# Output of a DFT surrogate for known or invented materials

| Formula | Space group | Case | Theory | E_form [eV] |
|---|---|---|---|---|
| tetragonal Zr₅Nb₂ | I4/mmm, #139 | neutral Zr vacancy (V_Zr), Zr-rich limit | ML-DFT (r2SCAN) | 1.94 |
| monoclinic AgInTeSe | Cc, #9 | neutral Ag vacancy (V_Ag), Ag-rich limit | ML-r2SCAN+rVV10 | 0.49 |
| cubic ordered MgTe₀.₂₅Se₀.₇₅ | P4̄3m, #215 | neutral Te vacancy (V_Te), Te-rich limit | ML-r2SCAN+rVV10 | 4.10 |
| Li2Pd5Cd | Pbam | neutral Li vacancy, Li-rich | ML-DFT (r2SCAN) | 2.20 |
| InGe3N3 | P21/c | neutral N vacancy, N-rich | ML-DFT (r2SCAN) | 1.52 |
| orthorhombic Nb₄P₃N | Pmm2, #25 | neutral N vacancy (V_N), N-rich limit | ML-DFT (r2SCAN) | 2.99 |
| orthorhombic Fr₃NbO₄ | Pmn2₁, #31 | neutral O vacancy (V_O), O-rich limit | ML-r2SCAN+U | 5.46 |
| monoclinic niobium(V) oxide | C2/c, #15 | neutral O vacancy (V_O), O-rich limit | ML-DFT (r2SCAN) | 5.19 |
| C4H10ONBr | P21/c | neutral Br vacancy, Br-rich | ML-DFT (r2SCAN) | 3.42 |
| rhombohedral Hf₆AlZn₃N₂ | R32, #155 | neutral N vacancy (V_N), N-rich limit | ML-DFT (r2SCAN) | 4.32 |
| orthorhombic Sc₃IrAg₂ | Cmmm, #65 | neutral Sc vacancy (V_Sc), Sc-rich limit | ML-DFT (r2SCAN) | 2.07 |
| orthorhombic Mg₂InO₂N | Cmc2₁, #36 | neutral N vacancy (V_N), N-rich limit | ML-DFT (r2SCAN) | 2.37 |
| Ti10O13N3 | Cm | neutral O vacancy, O-rich | ML-r2SCAN+U | 5.58 |
| Ag3SbSe4 | P-43n | neutral Se vacancy, Se-rich | ML-hybrid DFT (HSE06) | 0.81 |
| Mg2Ir5AsB2 | P4/mbm | neutral B vacancy, B-rich | ML-DFT (r2SCAN) | 0.67 |
| tetragonal LaAgBi₂ | P4/nmm, #129 | neutral Bi vacancy (V_Bi), Bi-rich limit | ML-r2SCAN+rVV10 | 1.15 |